Estimates for ideal, clean interfaces

[ML-predicted r²SCAN+rVV10] R-3m Ba₂NF(10-14) on a F-43m BeTe(100) substrate: work of interfacial separation = 1.67 J m⁻²
[ML-predicted r²SCAN+rVV10] Fd-3m HfMo₂(110) on a Fm-3m LiBr(100) substrate (remark: this method failed a lab check: work of separation): work of interfacial separation = 0.84 J m⁻²
[ML-predicted r²SCAN+rVV10] Pm-3m SrMg(100) on a Pnma IrGe(001) substrate: work of interfacial separation = 2.85 J m⁻²
[ML-predicted r²SCAN+rVV10] Immm Rb₂PtS₂(011) on a F-43m BN(110) substrate: work of interfacial separation = 0.49 J m⁻²
[ML-predicted r²SCAN+rVV10] Im-3m Li(110) on a P-62m Pd₂Ge(11-21) substrate: work of interfacial separation = 2.17 J m⁻²
[ML-predicted r²SCAN+rVV10] Sr(111) on BaF2(111) (fluorite structure) (remark: this method failed a lab check: a work of adhesion's change between two substrates): work of separation (WoS) = 0.53 J m⁻²
[ML-predicted r²SCAN+rVV10] P6₃/mmc Zr₂InN(10-10) on a Pm-3m YPd₃(110) substrate: work of interfacial separation = 2.36 J m⁻²
[ML-predicted r²SCAN+rVV10] Pm-3m TmAu(110) on a Pna2₁ CdP₂(100) substrate (remark: this method failed a lab check: work of separation): work of interfacial separation = 1.65 J m⁻²
[ML-predicted r²SCAN+rVV10] Pm-3m Ti₃InN(111) on a P-6m2 MoP(10-11) substrate: work of interfacial separation = 4.04 J m⁻²
[ML-predicted r²SCAN+rVV10] Fm-3m Au(111) on Fd-3m Co3O4(111) (remark: this method failed a lab check: work of separation): work of interfacial separation = 1.7 J m⁻²
[ML-predicted r²SCAN+rVV10] Pm-3m VRh₃(110) on a R-3 Y₆WO₁₂(10-11) substrate (remark: this method failed a lab check: work of separation): work of interfacial separation = 2.26 J m⁻²
[ML-predicted r²SCAN+rVV10] LiGaO₂(100) (β-NaFeO2 structure)–Ni(001) interface (remark: this method failed a lab check: a work of adhesion's change between two substrates): work of separation (WoS) = 2.2 J m⁻²
[ML-predicted r²SCAN+rVV10] P4/mmm TiAl(110) on a P6₃mc MoN(10-10) substrate: work of interfacial separation = 4.09 J m⁻²
[ML-predicted r²SCAN+rVV10] Fm-3m YSe(100) on a R-3m NaRhO₂(0001) substrate (remark: this method failed a lab check: work of separation): work of interfacial separation = 0.36 J m⁻²
[ML-predicted r²SCAN+rVV10] Pm-3m TiIr₃(100) on a Fd-3m LuIr₂(100) substrate: work of interfacial separation = 5.19 J m⁻²
[ML-predicted r²SCAN+rVV10] I4/m Ti4O5(101) on P63/mmc PtSn(10-11): work of interfacial separation = 3.34 J m⁻²
[ML-predicted r²SCAN+rVV10] I4/mcm Hf₂Ge(211) on a Pm-3m LaMg(100) substrate: work of interfacial separation = 2.36 J m⁻²
[ML-predicted r²SCAN+rVV10] P6₃/mmc Ta₄AlC₃(0001) on a P6₃/mmc NbSe₂(0001) substrate: work of interfacial separation = 2.36 J m⁻²
[ML-predicted r²SCAN+rVV10] P6₃/mmc C(0001) on a Fm-3m TbAs(100) substrate: work of interfacial separation = 0.09 J m⁻²
[ML-predicted r²SCAN+rVV10] Si₃N₄(0001) (β-silicon nitride structure)–Mo(110) interface (remark: this method failed its lab check): work of separation (WoS) = 3.2 J m⁻²
[ML-predicted r²SCAN+rVV10] Cmcm ScGe(010) on a F-43m ZnSe(110) substrate (remark: this method failed a lab check: work of separation): work of interfacial separation = 1.09 J m⁻²
[ML-predicted r²SCAN+rVV10] Fm-3m Ni(111) on a R-3c AlF₃(10-11) substrate (remark: this method failed a lab check: work of separation): work of interfacial separation = 0.69 J m⁻²
[ML-predicted r²SCAN+rVV10] P4/mmm BaNb₄O₆(001) on a F-43m AlSb(110) substrate (remark: this method failed a lab check: work of separation): work of interfacial separation = 0.57 J m⁻²
[ML-predicted r²SCAN+rVV10] Pm-3n Mo₃Ga(111) on a R-3m SmSI(0001) substrate (remark: this method failed a lab check: work of separation): work of interfacial separation = 0.87 J m⁻²